Machine-learning estimates, not calculations

- 4H-silicon carbide (space group P6₃mc), copper in an interstitial position neighboring sulfur substituting for carbon (Cuᵢ–S_C): ML-estimated HSE E_bind (neutral defects, positive = bound) 1.31 eV